| Compound | Symmetry | Case | Theory | Energy to exchange two nearby atoms [eV] |
|---|---|---|---|---|
| orthorhombic Cu₆BiTe₅S₄ | Amm2 | interchange of one S atom and one Cu atom, charge: 0 | ML-r²SCAN+rVV10 | 1.87 |
| orthorhombic Si₄MoPtRh | Pnma | interchange of one Rh atom and one Mo atom, charge: 0 | ML-r2SCAN | 0.68 |
| Sc2TiRh5Si2 | P4/mbm | Sc and Ti on each other's sites, charge: 0 | ML-r2SCAN | 0.36 |
| Sr10Hf7Sb4PdO20 | P1 | Hf and Pd on each other's sites, charge: 0 | ML-r2SCAN | 5.28 |
| tetragonal BaTeO₃ | P4₁ | interchange of one Ba atom and one Te atom, charge: 0 | ML-r2SCAN | 3.09 |
| trigonal Li₂MgHfZrN₄ | P3m1 | interchange of one Mg atom and one Hf atom, charge: 0 | ML-r2SCAN | 0.41 |
| monoclinic Mn₅Nb₃In₃As₄ | C2 | interchange of one Nb atom and one In atom, charge: 0 | ML-r2SCAN | 1.75 |
| tetragonal MgRhP | P4/nmm | interchange of one Mg atom and one Rh atom, charge: 0 | ML-r2SCAN | 2.08 |
| hexagonal Y₁₂Mg₃Zn₂NiIr₃ | P-6 | interchange of one Y atom and one Mg atom, charge: 0 | ML-r2SCAN | 0.80 |
| cubic Ge₈RuS₈ | Fm-3m | interchange of one Ge atom and one Ru atom, charge: 0 | ML-r2SCAN | 1.92 |
| Ir2VSn | I4/mmm | Sn and V on each other's sites, charge: 0 | ML-r2SCAN | 1.18 |
| Ti2GaSb | P63/mmc | Ga and Ti on each other's sites, charge: 0 | ML-r2SCAN | 2.45 |
| Zn3Sr4O7 | Immm | Zn and Sr on each other's sites, charge: 0 | ML-r2SCAN | 2.41 |
| hexagonal InCrSn₂ | P6₃/mmc | interchange of one Cr atom and one In atom, charge: 0 | ML-r2SCAN | 1.47 |
| triclinic Al₃In₇Ga₁₄As₂₄ | P-1 | interchange of one Al atom and one In atom, charge: 0 | ML-r2SCAN | -0.15 |
| monoclinic Fe₂₀Ga₅Co₇O₄₄ | Pm | interchange of one Ga atom and one Co atom, charge: 0 | ML-r2SCAN | -0.11 |
| rhombohedral Cs₃B₇O₁₂ | R3m | interchange of one Cs atom and one O atom, charge: 0 | ML-r2SCAN | 5.50 |
| tetragonal Ba₂ZnSi₂O₇ | P-42₁m | interchange of one Si atom and one Zn atom, charge: 0 | ML-r2SCAN | 1.99 |
| rhombohedral Sr₃Ni₂O₆ | R-3c | interchange of one Ni atom and one Sr atom, charge: 0 | ML-r²SCAN+U | 3.16 |
| monoclinic Th₄VPd | C2/m | interchange of one Pd atom and one V atom, charge: 0 | ML-r2SCAN | 0.06 |
| Fe3B4 | Immm | B and Fe on each other's sites, charge: 0 | ML-r2SCAN | 4.15 |
| monoclinic HfAs₂O₇ | Cc | interchange of one As atom and one Hf atom, charge: 0 | ML-r2SCAN | 2.84 |
| MgSc12Cu4Rh3 | Pmmm | Rh and Sc on each other's sites, charge: 0 | ML-r2SCAN | 1.91 |
| TiUO2 | P4/mmm | U and Ti on each other's sites, charge: 0 | ML-r2SCAN | 2.01 |
| monoclinic TaSi | C2/c | interchange of one Si atom and one Ta atom, charge: 0 | ML-r2SCAN | 4.82 |
| trigonal KLiS | P321 | interchange of one K atom and one Li atom, charge: 0 | ML-r2SCAN | 1.62 |
| orthorhombic Bi₂TeS₅ | Pmmn | interchange of one S atom and one Te atom, charge: 0 | ML-r²SCAN+rVV10 | 0.89 |
| La5CTe4 | I4 | C and La on each other's sites, charge: 0 | ML-r2SCAN | 7.02 |
| tetragonal TaMoIr₆ | P4/mmm | interchange of one Ir atom and one Ta atom, charge: 0 | ML-r2SCAN | 1.92 |
| monoclinic TaAsCN₁₂ | P2₁ | interchange of one N atom and one C atom, charge: 0 | ML-r2SCAN | 0.69 |
| hexagonal BaSrTa₈O₂₂ | P6₃22 | interchange of one Sr atom and one Ta atom, charge: 0 | ML-r2SCAN | 4.55 |
| tetragonal Sn₃BiPPt₃ | I4/m | interchange of one Pt atom and one Bi atom, charge: 0 | ML-r2SCAN | 2.51 |